Estimates from a network trained on simulations (not simulated directly)

With ML-r2SCAN with HSE06 band edges, we obtain for Zr$_{2}$Pd on a 6H-SiC(0001) substrate (remark: this method failed a lab check) an n-SBH of 0.87 eV.
With ML-r2SCAN, we obtain for tetragonal Mg$_{3}$LuSm$_{2}$Sb$_{4}$ (space group I$\bar{4}$2d, No. 122) a compression modulus of 58 GPa.
With ML-r2SCAN, we obtain for Ca and Ga on each other's sites in CaGa (space group I41/amd) (charge: 0) a swap energy ΔE$_{swap}$ for two nearby atoms of 2.43 eV.
With ML-r2SCAN, we obtain for Cu2ScTaO6 (space group #146) an ε(0) of 29.7.
With ML-r2SCAN with HSE06 band edges, we obtain for Te replacing F (TeF) in tetragonal MgF$_{2}$ (space group P4$_{2}$/mnm, No. 136) (remark: further charges may be stable) a trap level E$_{t}$ − E$_{v}$ (+/0) of 3.79 eV.
Calculations on triclinic ZnGeAlTe$_{3}$Se (space group P1, No. 1) with ML-r2SCAN+rVV10 yield a compression modulus of 29.0 GPa.
With ML-r2SCAN+rVV10, we obtain for amorphous Ga50Fe29Zn21 oxide (remark: a learned potential made the glass) an E of 101 GPa.
Calculations on ZrOs on a SiGe(100) substrate with ML-r2SCAN yield an interfacial energy per unit area (γ$_{int}$) of 0.71 J m⁻².
With ML-HSE06+SOC, we obtain for In0.4375Ga0.5625As0.0625P0.9375/InAs0.1875P0.75Sb0.0625 on InP(001) (remark: this method failed a lab check) a conduction band offset ΔE$_{c}$ (positive if lower in In$_{0.4375}$Ga$_{0.5625}$As$_{0.0625}$P$_{0.9375}$) of -0.30 eV.
With ML-r2SCAN+rVV10, we obtain for ML PdS$_{2}$ in contact with ZrC(100) an unrelaxed W$_{sep}$ of 0.81 J m⁻².
With ML-r2SCAN with hybrid band edges, we obtain for the Si$_{0.8}$Ga$_{0.2}$O$_{1.38}$N$_{0.35}$/GaN interface (remark: a learned potential made the glass; this method failed a lab check) a conduction band offset (CBO, Si$_{0.8}$Ga$_{0.2}$O$_{1.38}$N$_{0.35}$ minus GaN) of 2.86 eV.
With ML-r2SCAN+rVV10, we obtain for bilayer NiSeO3 (remark: this method failed a lab check) a work of separation of 0.344 J m⁻².
Calculations on trigonal La$_{5}$Te$_{2}$ (10$\bar{1}$0) (space group P3$_{1}$21, No. 152) with an ML model of the study of adsorption in HSE06+D4 (starting from r2SCAN's structures) yield an energy of adsorption of chlorine from D4-corrected HSE06 of -3.36 eV.
With ML-r2SCAN, we obtain for a-BaO–Y$_{2}$O$_{3}$–SiO$_{2}$ (65.5 mol% BaO, 21.2 mol% Y$_{2}$O$_{3}$, 13.3 mol% SiO$_{2}$) (remark: a learned potential made the glass) a DC dielectric constant of 16.2.
Calculations on ML PdSe$_{2}$ in contact with Ga(010) with ML-r2SCAN+rVV10 yield an unrelaxed W$_{sep}$ of 2.38 J m⁻².
With ML-r2SCAN+rVV10, we obtain for a neutral vacancy on the Se sublattice (VSe) in rhombohedral Ga$_{2}$CdSe$_{4}$ (space group R3, No. 146) (Se-rich regime) a ΔE$_{f}$ of 2.46 eV.
With ML-r2SCAN+U+rVV10 and HSE06, we obtain for monoclinic Ni$_{2}$CuCaBa$_{2}$F$_{14}$ (space group C2/c, No. 15) an optical dielectric constant of 2.88.
With ML-HSE06, we obtain for triclinic PuK$_{2}$Br$_{6}$ (space group P$\bar{1}$, No. 2) an optical dielectric constant of 3.27.
Calculations on HfN on a SiGe(110) substrate with ML-r2SCAN with HSE06 band edges (remark: this method failed a lab check) yield an n-SBH of 0.79 eV.
Calculations on Cs3ScSb2 (space group Ibam) with ML-r2SCAN+rVV10 yield a modulus of rigidity (G) of 6.2 GPa.
Calculations on a-TeO$_{2}$–Bi$_{2}$O$_{3}$ (93.6 mol% TeO$_{2}$, 6.4 mol% Bi$_{2}$O$_{3}$) with ML-r2SCAN with HSE06's shift (remark: a learned potential made the glass; this method failed a lab check) yield a predicted optical band gap (Tauc) of 3.57 eV.
Calculations on Na4H2BrCl (space group P2/m) with ML-r2SCAN+rVV10 yield a hole effective mass of 3.3 m_e.
With ML-r2SCAN, we obtain for a crystalline WZr/Al$_{2}$O$_{3}$ stack (remark: a learned potential made the glass) a rigid work of separation of 3.75 J m⁻².
With ML-r2SCAN+rVV10, we obtain for Ni(100) (Fm$\bar{3}$m)/AlAs(110) (F$\bar{4}$3m) (remark: this method failed a lab check) a work of separation of 2.76 J m⁻².